Within an ML model of a learned potential, amorphous Ge20Si12Se41Te27 is found to have a density (d) of 4.23 g/cm^3. Within an ML model of a learned potential, melt-quenched amorphous Si21Sb6Te35Se38 is found to have a density (d) of 4.16 g/cm^3. amorphous Sb94La6 oxynitride with 18% N was studied in an ML model of a learned potential, where its density (d) equals 5.10 g/cm^3. Within an ML model of a learned potential, melt-quenched amorphous (SiO2)0.476(Y2O3)0.19(SrO)0.333 is found to have a density (d) of 3.98 g/cm^3. melt-quenched amorphous Al18Ge12Te18Se52 was studied in an ML model of a learned potential, where its density (d) equals 4.30 g/cm^3. Within an ML model of a learned potential, melt-quenched amorphous (La2O3)0.515(SiO2)0.485 is found to have a density (d) of 5.27 g/cm^3. amorphous Se89Y11 oxynitride with 19% N was studied in an ML model of a learned potential, where its density (d) equals 3.93 g/cm^3. amorphous Si67Sr33 oxynitride with 35% N was studied in an ML model of a learned potential, where its density (d) equals 3.35 g/cm^3. Within an ML model of a learned potential, melt-quenched amorphous Ge13As4Sb21S62 is found to have a density (d) of 3.35 g/cm^3. melt-quenched amorphous Ta0.46Si0.45Sr0.09O1.138N0.668 was studied in an ML model of a learned potential, where its density (d) equals 5.45 g/cm^3. amorphous Al58La34Ga6Ti2 oxide was studied in an ML model of a learned potential, where its density (d) equals 4.37 g/cm^3. melt-quenched amorphous Ge61Te39 was studied in an ML model of a learned potential, where its density (d) equals 5.23 g/cm^3. Within an ML model of a learned potential, amorphous Si67Y14Tm12Al7 oxynitride with 23% N is found to have a density (d) of 3.50 g/cm^3. Within an ML model of a learned potential, melt-quenched amorphous Si11As25Te8S56 is found to have a density (d) of 2.79 g/cm^3. melt-quenched amorphous Ga19Ge51Sb5S25 was studied in an ML model of a learned potential, where its density (d) equals 4.43 g/cm^3. Within an ML model of a learned potential, melt-quenched amorphous Si35As65 is found to have a density (d) of 3.91 g/cm^3. Within an ML model of a learned potential, amorphous Si90Mg10 oxynitride with 30% N is found to have a density (d) of 2.57 g/cm^3. amorphous La62Si38 oxide was studied in an ML model of a learned potential, where its density (d) equals 5.06 g/cm^3. Within an ML model of a learned potential, melt-quenched amorphous (SiO2)0.621(La2O3)0.248(Al2O3)0.131 is found to have a density (d) of 4.02 g/cm^3. melt-quenched amorphous La0.57Si0.32Ti0.06Y0.05O1.01N0.454 was studied in an ML model of a learned potential, where its density (d) equals 5.21 g/cm^3. amorphous S91Y9 oxynitride with 27% N was studied in an ML model of a learned potential, where its density (d) equals 3.24 g/cm^3. Within an ML model of a learned potential, melt-quenched amorphous As31Sb9Te48Se12 is found to have a density (d) of 5.36 g/cm^3. melt-quenched amorphous Si0.75Mg0.25O1.317N0.289 was studied in an ML model of a learned potential, where its density (d) equals 2.55 g/cm^3. melt-quenched amorphous Ge57Se43 was studied in an ML model of a learned potential, where its density (d) equals 4.69 g/cm^3. melt-quenched amorphous Si0.5Sc0.24Al0.17Mg0.09O1.219N0.324 was studied in an ML model of a learned potential, where its density (d) equals 2.92 g/cm^3. Within an ML model of a learned potential, melt-quenched amorphous Ge43Si9As8Te7Se33 is found to have a density (d) of 4.52 g/cm^3. melt-quenched amorphous Ge54Se13S33 was studied in an ML model of a learned potential, where its density (d) equals 3.97 g/cm^3. melt-quenched amorphous Ga7As27Sb13Te49Se4 was studied in an ML model of a learned potential, where its density (d) equals 5.48 g/cm^3. melt-quenched amorphous Ge13Si9Te40S38 was studied in an ML model of a learned potential, where its density (d) equals 3.81 g/cm^3. Within an ML model of a learned potential, melt-quenched amorphous Si0.97Sr0.03O1.507N0.309 is found to have a density (d) of 2.46 g/cm^3. Within an ML model of a learned potential, melt-quenched amorphous Ge11As35Se8S46 is found to have a density (d) of 3.20 g/cm^3. Within an ML model of a learned potential, melt-quenched amorphous As27Se35S38 is found to have a density (d) of 3.43 g/cm^3.